Estimated by a model fitted to DFT

{"formula": "orthorhombic Hf3AlN(001) on CsCl-type TbZn(110)", "xc": "ML-r²SCAN+rVV10", "interfacial work of separation [J/m²]": 2.71}
{"formula": "rhombohedral As(0001) on orthorhombic Sc2Se3(001)", "xc": "ML-r²SCAN+rVV10", "remark": "this method failed a lab check: work of separation", "interfacial work of separation [J/m²]": 0.38}
{"formula": "orthorhombic CoGe2(111) on TiO2(112) (I41/amd)", "xc": "ML-r²SCAN+rVV10", "remark": "this method failed a lab check: work of separation", "interfacial work of separation [J/m²]": 0.58}
{"formula": "bcc Mo(110) on cubic V3Ge(111)", "xc": "ML-r²SCAN+rVV10", "interfacial work of separation [J/m²]": 4.76}